Learned estimates of DFT results for possibly hypothetical materials (not calculations)

Within ML-DFT (r2SCAN), Cs2Te3 (space group Cmc2_1) (at 300 K) is found to have an isotopically pure lattice thermal conductivity of 0.42 W/(m K).
Within ML-HSE06 + spin-orbit coupling, the junction between GaAs and Zn0.5625Cd0.3125Mg0.125Se0.375Te0.625 on a (001) InP substrate (remark: this method failed a lab check) is found to have an electron barrier from the first layer into the second of 0.54 eV.
a-Zr0.8Si0.2O2 was studied in ML-r²SCAN+rVV10 (remark: a learned potential made the glass), where its density equals 4.88 g/cm³.
Hf5TaC4 (space group P4mm) was studied in ML-DFT (r2SCAN), where its estimated band gap equals 0.00 eV.
RbAgFr2Cl4 (space group I222) was studied in ML-HSEsol, where its electronic permittivity equals 2.57.
Within ML-r²SCAN with HSE06's shift, amorphous Zr50Si40La10 oxide (remark: a learned potential made the glass; this method failed a lab check) is found to have an estimated Tauc gap of 5.52 eV.
Within ML-r²SCAN+rVV10, a-Zn0.45In0.34Si0.21O1.38 (remark: a learned potential made the glass) is found to have a density of 5.35 g/cm³.
NaScMo2O8(010) surface (space group P2/c) was studied in ML-DFT (r2SCAN), where its ionization energy equals 7.60 eV.